These calculated values have been blurred a little, so none is exact.

At the approximate hybrid DFT (HSE06) level, the metastable transition level above valence band (+2/+1) for the F–F complex (F_{O}–F_{O}) in bixbyite Sc₂O₃ is about 5.0 eV.
Approximate hybrid DFT (HSE06) predicts the metastable transition level above valence band (+2/+1) for the Al–F complex (Al_{Ga}–F_{N}) in gallium nitride GaN to be about 2.5 eV.
For the H–O complex (Hᵢ–Oᵢ) in beta-Si₃N₄ (remark: the host may rearrange around H_i–O_i(-1)), the approximate hybrid DFT (HSE06) metastable transition level above valence band (0/-1) is about 1.43 eV.
The metastable transition level above valence band (-2/-3) obtained with approximate hybrid DFT (HSE06) for the Ca–Mg complex (Ca_{Zr}–Mg_{Zr}) in monoclinic ZrO₂ (remark: the host may rearrange around Ca_Zr–Mg_Zr(-2)) is about 2.26 eV.
For the Se–vacancy complex (Se_{As}–V_{As}) in gallium arsenide GaAs (remark: the host may rearrange around Se_As–v_As(0); Se_As–v_As can rearrange into a lower defect), we find the approximate hybrid DFT (HSE06) metastable transition level above valence band (0/-1) to be about 1.39 eV.
The metastable transition level above valence band (-1/-2) that approximate hybrid DFT (HSE06) assigns to B on Be's site next to Li on Be's site in wurtzite BeO (P63mc) is about 7.57 eV.
In the approximate DFT (r2SCAN) description of C on O's site next to Y on Hf's site in HfO2 (Pca21) (remark: the host may rearrange around C_O–Y_Hf(+3)), the metastable transition level above valence band (+3/+2) is 1.94 eV.
Approximate hybrid DFT (HSE06) puts the metastable transition level above valence band (+3/+2) for the S–O complex (S_{O}–Oᵢ) in monoclinic HfO₂ (#14) (remark: S_O–O_i(+2) has rearranged away from the named sites) at 0.6 eV.
